# Surrogate-model predictions for real and hypothetical materials (not simulated directly)

We ran ML-r2SCAN+rVV10 with HSE06 band edges on Fm-3m YSb(100) on C2/c Nb2O5(001) (remark: this method failed a lab check) and found that its E$_{c}$ − E$_{F}$ at the interface is 0.22 eV. When Fm-3m Al(111) on Fm-3m CaS(100) is calculated with ML-r2SCAN+rVV10 with HSE06 band edges (remark: this method failed a lab check), the E$_{c}$ − E$_{F}$ at the interface is 0.93 eV. When a NbAs(101) [I4$_{1}$md]/Te$_{2}$SO$_{7}$(010) [Pmn2$_{1}$] Schottky contact is calculated with ML-r2SCAN+rVV10 with HSE06 band edges (remark: this method failed a lab check), the E$_{c}$ − E$_{F}$ at the interface is 1.65 eV. When a CuMnAs(001) [P4/nmm]/WO$_{3}$(001) [P4/nmm] Schottky contact is calculated with ML-r2SCAN+rVV10 with HSE06 band edges (remark: this method failed a lab check), the E$_{c}$ − E$_{F}$ at the interface is -0.76 eV.